Estimates, from a fitted model

Table. ML-estimated a lattice parameter [Å].
CaTa1.57Nb2.43O11 (No. 182), 6.095
SrV2Mn3H2O10 (No. 166), 7.73
R-3c Na3Y14Al6O36, 9.07
NdSi2W2C (No. 123), 4.168
P-3m1 Ag3RbSe2O8, 6.69
BaPdTeO6 (No. 149), 5.239
La2CdSe4 (No. 220), 11.52
CaH4N2 (No. 141), 5.289
F-43m SbRu2Co, 5.349
LiH3AsCl (No. 199), 7.76
Hf3Al0.59Si1.41 (No. 127), 7.28
Cs3CO3F (No. 167), 9.59